Rough figures, taken from calculations and perturbed at random

{"compound": "wurtzite BeO", "system": "vacancy-assisted Cd on Be sites (with V_Be), q = -2", "method": "approximate r2SCAN", "migration energy (within the (0 0 1) plane) [eV]": 2.45}
{"compound": "2H-AlN", "system": "Li on Al's site next to S on N's site", "method": "approximate HSE06", "ε(0/-1) measured down from the conduction band edge [eV]": 4.34}
{"compound": "Ni", "space_group": "Fm-3m", "system": "Au migration by the vacancy mechanism, fcc, on Ni's site, paired with a vacancy of Ni", "method": "approximate r2SCAN", "kinetic barrier to long-range diffusion (in all three dimensions) [eV]": 1.17}
{"compound": "bixbyite In2O3", "space_group": "Ia-3", "system": "nearest-neighbor pair of a F interstitial and Zr at an In site", "method": "approximate HSE06", "remark": "F_i can rearrange into a lower defect", "neutral binding energy [eV]": 2.67}